compound & space group & method & high-frequency dielectric constant \\
\hline
BaAg$_{2}$O$_{2}$ & P-3m1, no. 164 & ML-r2SCAN & 5.8 \\